Compound, Space group, System, Theory, Result
Ti9N2O4, No. 165, (10-10) facet, ML-DFT-r2SCAN, adsorption energy of F by r2SCAN -2.94 eV
SrScVO5, No. 15, -, ML-r2SCAN+U, bulk modulus 94 GPa